The following values are all machine-learning estimates of the named functional's results, rather than calculations or measurements. Some random noise has been added.

What does ML-r2SCAN give for the segregation energy (negative when the best interface site is more stable than a site inside the semiconductor) of Te on a host lattice site located at the Si(111)/Mg boundary (remark: an idealized interface)? about -1.5 eV.
The ML-r2SCAN value of the solute segregation energy (energy with the dopant at its preferred interface site less that with it in the semiconductor) for one Li atom in an interstitial position where amorphous PrYO3 meets Ge(001) (remark: an idealized interface; a learned potential made the glass) is -2.08 eV.
According to ML-r2SCAN, the interface segregation energy (lowest-energy interface site minus semiconductor bulk site) for the Au (fcc)/Ge(001) interface with As occupying one Ge site (remark: an idealized interface) equals -1.1 eV.
As for the Mn_i defect at the SiGe(001) face beneath a layer of MoIr (remark: an idealized interface), the segregation energy (final minus initial energy as the dopant leaves the semiconductor interior for the best interface site) with ML-r2SCAN comes out at about -2.1 eV.
ML-r2SCAN | the Zn-on-Si substitution at the interface that Si(001) forms with TiCu (remark: an idealized interface) | segregation energy (best interface site versus semiconductor bulk, negative values favour pile-up) | about -1.8 eV
At the ML-r2SCAN level, the bulk-to-interface transfer energy (dopant energy at the best interface site minus that in the semiconductor) for an interface between WGe2 and Ge(111) containing a single Mo interstitial (remark: an idealized interface) is -2.82 eV.
For reference, the ML-r2SCAN interfacial segregation energy for interstitial Pt placed at the Hf-on-Si(110) interface (remark: an idealized interface) is -3.3 eV.
According to ML-r2SCAN, the segregation energy for the Mn_i defect at the buried interface of PtGa2-covered Ge(111) (remark: an idealized interface) equals -3.4 eV.
ML-r2SCAN bulk-to-interface transfer energy (dopant energy at the best interface site minus that in the semiconductor) for one Zr atom in an interstitial position at the Si(110) face beneath a layer of CaSi (remark: an idealized interface): -1.0 eV.
Method: ML-r2SCAN; property: dopant segregation energy (positive if the dopant prefers the semiconductor interior to every interface site); structure: one Pt atom in an interstitial position at the Rh2Ge (Co2Si type)/Si(001) interface (remark: an idealized interface); value: -1.7 eV.
The bulk-to-interface transfer energy (dopant energy at the best interface site minus that in the semiconductor) for an interface between VIr and Si(111) containing interstitial Ni (remark: an idealized interface), according to ML-r2SCAN, is about -1.4 eV.
Our ML-r2SCAN estimate of the segregation energy (energy change on moving the dopant from inside the semiconductor to its most stable interface site) for one P atom in place of a host Si atom at the buried interface of VH2-covered Si(001) (remark: an idealized interface) is about -1.27 eV.
The short answer is that the ML-r2SCAN energy of segregation (dopant at the optimal interface site minus dopant in the semiconductor) for the B interstitial where IrO2 meets Si(111) (remark: an idealized interface) is about -2.7 eV.
ML-r2SCAN predicts the segregation energy per dopant atom for the Mn interstitial at the Si(110) face beneath a layer of Zn (remark: an idealized interface) to be -1.5 eV.
As for an interstitial F atom where Bi meets Ge(111) (remark: an idealized interface), the dopant segregation energy (positive if the dopant prefers the semiconductor interior to every interface site) with ML-r2SCAN comes out at -1.26 eV.
Going by ML-r2SCAN, the best-site segregation energy (interface minus semiconductor interior) for a substitutional Be atom at the boundary between SiGe(110) and a film of ScNi5 (remark: an idealized interface) should be about -1.1 eV.
Checked the ML-r2SCAN segregation energy (dopant energy at the best interface site minus that inside the semiconductor) for the C_i defect at the interface that Ge(001) forms with YGe (CrB type) (remark: an idealized interface) and got -3.1 eV.
